Predictions of a model fitted to DFT for real and hypothetical materials.

monolayer WSi2N4 on TiC(100) was studied in ML-r2SCAN+rVV10 with HSE06 band edges (remark: this method failed a lab check), where its n-type SBH equals 1.39 eV.

Within ML-r2SCAN+rVV10 with HSE06 band edges, monolayer SnS on TiTe2 (remark: this method failed a lab check) is found to have an n-type SBH of 1.72 eV.

single-layer PdS2 on an IrO2 (110) electrode was studied in ML-r2SCAN+rVV10 with HSE06 band edges (remark: this method failed a lab check), where its n-type SBH equals 1.14 eV.

Within ML-r2SCAN+rVV10 with HSE06 band edges, single-layer h-BN on a Re (0001) electrode (remark: this method failed a lab check) is found to have an n-type SBH of 2.15 eV.

monolayer WSe2 on Ti(11-20) was studied in ML-r2SCAN+rVV10 with HSE06 band edges (remark: this method failed a lab check), where its n-type SBH equals 0.69 eV.

single-layer PtS2 on a Bi (01-12) electrode was studied in ML-r2SCAN+rVV10 with HSE06 band edges (remark: this method failed a lab check), where its n-type SBH equals 0.65 eV.

Within ML-r2SCAN+rVV10 with HSE06 band edges, single-layer SnO on a Sb (01-12) electrode (remark: this method failed a lab check) is found to have an n-type SBH of 1.90 eV.

single-layer ZrNCl on an AuIn2 (111) electrode was studied in ML-r2SCAN+rVV10 with HSE06 band edges (remark: this method failed a lab check), where its n-type SBH equals 0.16 eV.

Within ML-r2SCAN+rVV10 with HSE06 band edges, single-layer α-In2Se3 (tetrahedral In down) on an Y (0001) electrode (remark: this method failed a lab check) is found to have an n-type SBH of 0.39 eV.

Within ML-r2SCAN+rVV10 with HSE06 band edges, single-layer GaTe on a TaC (100) electrode (remark: this method failed a lab check) is found to have an n-type SBH of 0.29 eV.

Within ML-r2SCAN+rVV10 with HSE06 band edges, single-layer MoSSe (Se side down) on a Rh (110) electrode (remark: this method failed a lab check) is found to have an n-type SBH of 1.00 eV.

Within ML-r2SCAN+rVV10 with HSE06 band edges, single-layer SnS on a Rh (111) electrode (remark: this method failed a lab check) is found to have an n-type SBH of 0.78 eV.